## Li8Sr8Zn2Ga8Al13SiN31 [P1]
ML-r²SCAN results
modulus of elasticity in shear: 88 GPa

## rhombohedral Be4BPSe4 [R3m]
ML-r²SCAN results
modulus of elasticity in shear: 71 GPa